Formula, Space group, System, Theory, Remark, Trap level Et − Ev (0/1−) [eV]
Ag2LiS3SbSe, Pc, missing Sb atom (VSb), ML-DD-RSH-CAM, further charges may be stable, 1.6
Cu2HgO2Se2Si, C2, Pt atom occupying a Se lattice site (PtSe), ML-HSE06 hybrid DFT, further charges may be stable, 0.8
hafnium molybdate, C2/c, Fe atom occupying a Hf lattice site (FeHf), ML-r2SCAN with HSE06 band edges, further charges may be stable, 1.2
magnesium silicon nitride, Pna2_1, C atom occupying a N lattice site (CN), ML-HSE06 hybrid DFT, further charges may be stable, 2.0
La2ScBiO6, P-1, Zr on Bi's site, ML-r2SCAN with HSE06 band edges, further charges may be stable, 3.1
Ba4O16Sn11Zn, Pm, Mg atom occupying a Ba lattice site (MgBa), ML-r2SCAN with HSE06 band edges, further charges may be stable, 2.2
Al2GeHgSb4, I-42m, C atom occupying a Sb lattice site (CSb), ML-r2SCAN with HSE06 band edges, further charges may be stable, 0.0
PbGeS2, Pmc21, S vacancy, ML-DD-RSH-CAM, further charges may be stable, 1.1